Machine-learning estimates, not calculations

cubic TiIr3(110)/orthorhombic BaTiO3(010) stack | ML-r2SCAN+rVV10 (remark: this method failed a lab check: work of separation) | work of separation: 2.3 J/m²
tetragonal VNi3(001)/cubic Fe4N(100) stack | ML-r2SCAN+rVV10 | work of separation: 5.1 J/m²
hexagonal MnSb(10-10)/tetragonal Ni3P(100) stack | ML-r2SCAN+rVV10 | work of separation: 2.3 J/m²
cubic Pd13Te3(111)/rhombohedral Sb2Te3(0001) stack | ML-r2SCAN+rVV10 (remark: this method failed a lab check: work of separation) | work of separation: 1.6 J/m²
Fm-3m CoSi2(110) on F-43m GaN(110) | ML-r2SCAN+rVV10 (remark: this method failed a lab check: work of separation) | work of separation: 2.2 J/m²
orthorhombic CoGe2(201)/cubic ZnSe(110) stack | ML-r2SCAN+rVV10 (remark: this method failed a lab check: work of separation) | work of separation: 0.7 J/m²
NaTl-type LiGa(100)/tetragonal CoGa3(001) stack | ML-r2SCAN+rVV10 | work of separation: 2.4 J/m²
hexagonal LaZn5(0001)/cubic Rb2O(110) stack | ML-r2SCAN+rVV10 (remark: this method failed a lab check: work of separation) | work of separation: 1.2 J/m²
rhombohedral Sr2NBr(0001)/cubic ZnSe(110) stack | ML-r2SCAN+rVV10 | work of separation: 0.4 J/m²
rhombohedral Ni3S2(10-11)/cubic MgAg(100) stack | ML-r2SCAN+rVV10 | work of separation: 1.8 J/m²
antifluorite Rh2P(111)/hexagonal WSe2(0001) stack | ML-r2SCAN+rVV10 (remark: this method failed a lab check: work of separation) | work of separation: 0.8 J/m²
Fd-3m LaMg2(100) on Pm-3m Mg3NF3(100) | ML-r2SCAN+rVV10 (remark: this method failed a lab check: work of separation) | work of separation: 1.1 J/m²
MAX-phase Ti2AlN(0001)/tetragonal AgLaOS(001) stack | ML-r2SCAN+rVV10 (remark: this method failed a lab check: work of separation) | work of separation: 2.7 J/m²
Fm-3m Pt(111) on P-3m1 SrMg2As2(0001) | ML-r2SCAN+rVV10 (remark: this method failed a lab check: work of separation) | work of separation: 2.4 J/m²
P63/mmc Zn(0001) on P63/mcm Sc5Ge3(10-11) | ML-r2SCAN+rVV10 | work of separation: 1.9 J/m²
tetragonal YB4(001)/hexagonal Nb3Se4(10-10) stack | ML-r2SCAN+rVV10 | work of separation: 2.1 J/m²